Mg5Ga2/SiGe (110) contact / ML-r2SCAN with HSE06 band edges (remark: this method failed a lab check) / electron barrier height: 0.69 eV
VP4/Si (110) contact / ML-r2SCAN with HSE06 band edges (remark: this method failed a lab check) / electron barrier height: 0.36 eV
Ta2AlC/SiGe (100) contact / ML-r2SCAN with HSE06 band edges (remark: this method failed a lab check) / electron barrier height: 0.51 eV
YRh5/O-terminated diamond (100) contact / ML-r2SCAN with HSE06 band edges (remark: this method failed a lab check) / electron barrier height: 3.62 eV
V3Ge/AlP (110) contact / ML-r2SCAN with HSE06 band edges (remark: this method failed a lab check) / electron barrier height: 0.63 eV
Mg/ZnO (10-10) contact / ML-r2SCAN with HSE06 band edges (remark: this method failed a lab check) / electron barrier height: -0.22 eV
TiAl/4H-SiC (000-1) contact / ML-r2SCAN with HSE06 band edges (remark: this method failed a lab check) / electron barrier height: 0.87 eV
VNi2Ga/diamond (111) contact / ML-r2SCAN with HSE06 band edges (remark: this method failed a lab check) / electron barrier height: 4.08 eV
NbRh3/InGaAs2 (001) contact / ML-r2SCAN with HSE06 band edges (remark: this method failed a lab check) / electron barrier height: 0.02 eV
LaPb3/Si (110) contact / ML-r2SCAN with HSE06 band edges (remark: this method failed a lab check) / electron barrier height: 0.57 eV
Lu3Si5 on 3C-SiC(001) / ML-r2SCAN with HSE06 band edges (remark: this method failed a lab check) / electron barrier height: 0.17 eV
PdSn3/BAs (001) contact / ML-r2SCAN with HSE06 band edges (remark: this method failed a lab check) / electron barrier height: 1.32 eV
LaGe/CdSe (0001) contact / ML-r2SCAN with HSE06 band edges (remark: this method failed a lab check) / electron barrier height: -0.61 eV
MgPd/4H-SiC (0001) contact / ML-r2SCAN with HSE06 band edges (remark: this method failed a lab check) / electron barrier height: 1.48 eV
ScNi/3C-SiC (110) contact / ML-r2SCAN with HSE06 band edges (remark: this method failed a lab check) / electron barrier height: 0.51 eV
ScAl3 on SiGe(001) / ML-r2SCAN with HSE06 band edges (remark: this method failed a lab check) / electron barrier height: 0.41 eV
VIr3/GaN (000-1) contact / ML-r2SCAN with HSE06 band edges (remark: this method failed a lab check) / electron barrier height: 1.35 eV
V2AlC/GaN (10-10) contact / ML-r2SCAN with HSE06 band edges (remark: this method failed a lab check) / electron barrier height: 0.73 eV
Y5Si3/InGaP2 (001) contact / ML-r2SCAN with HSE06 band edges (remark: this method failed a lab check) / electron barrier height: 0.55 eV
WIr3/InAlAs2 (001) contact / ML-r2SCAN with HSE06 band edges (remark: this method failed a lab check) / electron barrier height: 0.64 eV
TiZn3 on AlGaN2(0001) / ML-r2SCAN with HSE06 band edges (remark: this method failed a lab check) / electron barrier height: 1.06 eV
Nb2Se3/H-terminated diamond (100) contact / ML-r2SCAN with HSE06 band edges (remark: this method failed a lab check) / electron barrier height: 4.84 eV
VPt2/InAlAs2 (001) contact / ML-r2SCAN with HSE06 band edges (remark: this method failed a lab check) / electron barrier height: 0.65 eV
YPd3/GaAs (100) contact / ML-r2SCAN with HSE06 band edges (remark: this method failed a lab check) / electron barrier height: 0.58 eV